Estimates from a network trained on simulations for known or invented materials

According to ML-r²SCAN, Cu2AuF6 (C2/c) (remark: without LO-TO splitting) has an ω_max(Γ) of 539 cm^-1.